Machine-learning estimates, not calculations

[ML-estimated r2SCAN+rVV10] trigonal Ag2F(01-11) deposited on rhombohedral Pd20Te7(01-12): interfacial work of separation = 1.55 J/m^2
[ML-estimated r2SCAN+rVV10] orthorhombic AuSn4(010) deposited on tetragonal Ni2B(101): interfacial work of separation = 2.6 J/m^2
[ML-estimated r2SCAN+rVV10] orthorhombic FeAl6(001) deposited on hexagonal LiO(10-10) (remark: this method failed a lab check: work of separation): interfacial work of separation = 4.17 J/m^2
[ML-estimated r2SCAN+rVV10] hexagonal Mg(0001) deposited on orthorhombic Cr3C2(101): interfacial work of separation = 2.66 J/m^2
[ML-estimated r2SCAN+rVV10] hexagonal AuSn(10-10) deposited on B1 ThSe(100): interfacial work of separation = 1.4 J/m^2
[ML-estimated r2SCAN+rVV10] cubic MgPd(100) deposited on tetragonal Ta2Si(211): interfacial work of separation = 3.6 J/m^2
[ML-estimated r2SCAN+rVV10] Pm-3m LaB6(111) on C2/m Ga4GeO8(20-1) (remark: this method failed a lab check: work of separation): interfacial work of separation = 0.82 J/m^2
[ML-estimated r2SCAN+rVV10] orthorhombic Ta5B6(010) deposited on pyrite-type PdSb2(100): interfacial work of separation = 2.55 J/m^2
[ML-estimated r2SCAN+rVV10] L12-ordered CuAu3(110) deposited on tetragonal Sn(100): interfacial work of separation = 1.88 J/m^2
[ML-estimated r2SCAN+rVV10] L12 ScRh3(111) deposited on hexagonal ZnO(0001)A (remark: this method failed a lab check: work of separation): interfacial work of separation = 2.54 J/m^2
[ML-estimated r2SCAN+rVV10] hexagonal C(0001) deposited on hexagonal TaSi2(0001): interfacial work of separation = 0.45 J/m^2
[ML-estimated r2SCAN+rVV10] PbWO4(001) (scheelite structure)–RuAl(110) interface (remark: this method failed a lab check: a work of adhesion's change between two substrates): interfacial work of separation = 1.13 J/m^2
[ML-estimated r2SCAN+rVV10] tetragonal ZrSiSe(001) deposited on cubic CoSi2(110): interfacial work of separation = 0.98 J/m^2
[ML-estimated r2SCAN+rVV10] hexagonal Ta3AlC2(0001) deposited on tetragonal MgF2(101) (remark: this method failed a lab check: work of separation): interfacial work of separation = 1.11 J/m^2
[ML-estimated r2SCAN+rVV10] rhombohedral Ti5Al2C3(0001) deposited on hexagonal Nb2GaC(0001): interfacial work of separation = 4.99 J/m^2
[ML-estimated r2SCAN+rVV10] R32 Ni3Se2(10-11) on P42/mnm GeO2(100) (remark: this method failed a lab check: work of separation): interfacial work of separation = 0.45 J/m^2